Values estimated by a neural network for real and hypothetical materials (not calculations)

[ML-r2SCAN with HSE06's shift] amorphous germanium-antimony-tellurium-selenium (7 at.% Ge, 68 at.% Sb, 20 at.% Te and 5 at.% Se) (remark: a learned potential made the glass; this method failed a lab check): estimated Tauc gap = 0.27 eV
[ML-r2SCAN with HSE06's shift] amorphous Si17.6B8.3Zr5.8Al4.3O60.8N3.2 (remark: a learned potential made the glass; this method failed a lab check): estimated Tauc gap = 5.47 eV
[ML-r2SCAN with HSE06's shift] amorphous yttrium-selenium-sulfur (14 at.% Y, 81 at.% Se and 5 at.% S) (remark: a learned potential made the glass; this method failed a lab check): estimated Tauc gap = 1.51 eV
[ML-r2SCAN with HSE06's shift] amorphous La82Ca18 oxynitride with 34% N (remark: a learned potential made the glass; this method failed a lab check): estimated Tauc gap = 2.74 eV
[ML-r2SCAN with HSE06's shift] amorphous Al21.5Sn11.3Lu4.9O62.3 (remark: a learned potential made the glass; this method failed a lab check): estimated Tauc gap = 3.77 eV
[ML-r2SCAN with HSE06's shift] amorphous Si69Nb31 oxynitride with 59% N (remark: a learned potential made the glass; this method failed a lab check): estimated Tauc gap = 3.26 eV
[ML-r2SCAN with HSE06's shift] amorphous zinc-indium-antimony (45 at.% Zn, 15 at.% In and 40 at.% Sb) (remark: a learned potential made the glass; this method failed a lab check): estimated Tauc gap = 0.57 eV
[ML-r2SCAN with HSE06's shift] amorphous Ga18.8Nb8.3Al5.6Zn4.9O62.3 (remark: a learned potential made the glass; this method failed a lab check): estimated Tauc gap = 4.33 eV